Estimates, from a fitted model

Columns: ML-estimated direct gap [eV]; ML-estimated band gap [eV]
C4Cs8BaO7: 3.69 3.5
Ni2GeH6C4Se2: 2.53 2.1
ZrZnN2: 3.36 2.5
BaMgB2S5: 3.42 3.5
Zn0.25Mg0.75S: 4.55 4.5
Ag10As3NO12: 1.66 1.9
Ta0.1Hf0.5N0.9O1.5: 3.68 3.2
Ni0.95Mo0.05WO4: 2.89 2.8
Sr2NbBiO6: 3.34 2.9
BiCu4Se4: 0.67 0.73
ClNbO4Pd: 2.03 1.7
N4NbRb7: 2.17 1.5
Ge5Mg7Y2: 0.78 0.51
La2HI6Br: 3.52 3.7
V0.79Ru0.5N0.21O1.5: 0.70 0.34
Ag3KS2 (No. 12): 1.39 1.3
Cl1.8Na1.2N (Pm-3m): 4.70 3.7
HgS0.99Si0.01: 1.89 1.9
GeS0.26Se0.74: 1.30 1.3
GdSTe: 1.26 1.0
SrBe2P2 (P-3m1): 2.12 1.7
Ba3N2: 0.93 0.8
Cr4Mg4Nb2O15: 3.30 2.7
Mg3Zn6O11: 3.61 3.5